Machine-learning estimates, not calculations

| compound | functional | remark | result |
|---|---|---|---|
| Im-3m Ta(110) on P4/nmm AcOCl(001) | ML-predicted r²SCAN+rVV10 | this method failed a lab check: work of separation | work per unit area to separate the interface into two free surfaces 0.68 J m-2 |
| rhombohedral double perovskite Ba2BiSbO6(01-12)/layered hexagonal MgMoN2(10-12) interface | ML-predicted r²SCAN+rVV10 | - | work per unit area to separate the interface into two free surfaces 0.89 J m-2 |
| body-centered cubic Li(100)/trigonal CaZn2P2(0001) interface | ML-predicted r²SCAN+rVV10 | this method failed a lab check: work of separation | work per unit area to separate the interface into two free surfaces 1.42 J m-2 |
| t-ZrO2(101)/zinc-blende AgI(110) interface | ML-predicted r²SCAN+rVV10 | - | work per unit area to separate the interface into two free surfaces 0.4 J m-2 |
| tetragonal Cu2HgSiTe4(001)/tetragonal InGaSb2(112) [zincblende (110)] interface | ML-predicted r²SCAN+rVV10 | - | work per unit area to separate the interface into two free surfaces 0.39 J m-2 |
| Mg(0001) on Mg-ended KMgF3(001) (cubic perovskite structure) | ML-predicted r²SCAN+rVV10 | this method failed a lab check: a work of adhesion's change between two substrates | reversible work per unit area to separate the interface into two free surfaces 0.35 J m-2 |
| rhombohedral PtTe(0001)/cubic ScPd3(110) interface | ML-predicted r²SCAN+rVV10 | - | work per unit area to separate the interface into two free surfaces 1.89 J m-2 |
| tetragonal Pd4S(100)/orthorhombic TaNi3(100) interface | ML-predicted r²SCAN+rVV10 | - | work per unit area to separate the interface into two free surfaces 4.17 J m-2 |